Estimates for ideal, clean interfaces

{"formula": "YB₄(001)/SrCaSn(100) interface", "xc": "ML-predicted r²SCAN+rVV10", "remark": "this method failed a lab check: work of separation", "work of separation [J/m²]": 2.57}
{"formula": "NdSe(100)/CuAl(001) interface", "xc": "ML-predicted r²SCAN+rVV10", "work of separation [J/m²]": 1.76}
{"formula": "P4/nmm ZrSiS(001) on Fm-3m K2PdCl6(111)", "xc": "ML-predicted r²SCAN+rVV10", "remark": "this method failed a lab check: work of separation", "work of separation [J/m²]": 0.3}
{"formula": "W₂C(111)/Ta₂AlC(0001) interface", "xc": "ML-predicted r²SCAN+rVV10", "work of separation [J/m²]": 4.91}